# Predictions of a model fitted to DFT for real and hypothetical materials (not calculations)

SrPd2Zn9 (I4_1/amd) by ML-r²SCAN → width of hyperbolic range 0.000 eV
La3In3Al2 (Cmcm) by ML-r²SCAN → width of hyperbolic range 0.000 eV
Ca2AlGe6Sb2Rh10 (Pm) by ML-r²SCAN → width of hyperbolic range 0.000 eV
LaHfZn2 (P4/mmm) by ML-r²SCAN → width of hyperbolic range 0.000 eV
Hf4CuNi4Pd3 (P-4m2) by ML-r²SCAN → width of hyperbolic range 0.000 eV
BaPtCuP (R3m) by ML-r²SCAN → width of hyperbolic range 0.090 eV
Mg2ZrPt3 (P-3m1) by ML-r²SCAN → width of hyperbolic range 0.000 eV
SrAg2GaS4 (Cm) by ML-r²SCAN → width of hyperbolic range 0.141 eV